About these data: all values are estimated by a machine-learned model of the named method and are neither calculated nor measured. Some random noise has been added.

Based on surrogate HSE06, the binding energy (energy released when two neutral defects form a neutral pair) for rock-salt MgO containing the Zr_i defect and Cr on the Mg sublattice as nearest neighbours is estimated at 5.22 eV.
For the defect-pair binding energy for the 1NN complex of one C atom in place of a host Ti atom with an empty Ti lattice site in TiO2 (I41/amd) (remark: all defects neutral), the surrogate HSE06 value is 0.65 eV.
Result for GaAs with substitutional Br on the As site sitting right next to a single Sb atom replacing Ga, surrogate HSE06 level, pair dissociation energy (energy needed to split the neutral pair into isolated neutral defects): 1.3 eV.
Applied to a complex of O at an interstitial site and interstitial S at nearest-neighbour separation in cuprite Cu2O (remark: all defects neutral), surrogate HSE06 gives the pairwise binding energy as 0.8 eV.
The table lists the surrogate HSE06 neutral complex binding energy for the first-neighbour pair formed by one W atom in place of a host Si atom and Au occupying one Si site in 3C-SiC as 1.3 eV.
In surrogate HSE06, the binding energy associated with Ga2O3 with a single Sb atom replacing Ga sitting right next to a vacant O site (remark: all defects neutral) is 1.15 eV.
Here the pair binding strength (energy by which the neutral pair lies below its separate neutral constituents) for the 1NN complex of one Nb atom in place of a host Zr atom with one S atom in an interstitial position in zircon, ZrSiO4 is given by surrogate HSE06 as 3.6 eV.
The surrogate HSE06 value of the pair binding energy for interstitial B and an extra H atom between lattice sites in adjacent positions in the bixbyite Y2O3 lattice (remark: all defects neutral) is 3.0 eV.
The entry for Y2O3 (Ia-3) with the Co interstitial sitting right next to Al occupying one Y site records the surrogate HSE06 binding energy (energy released when two neutral defects form a neutral pair) as about 2.01 eV.
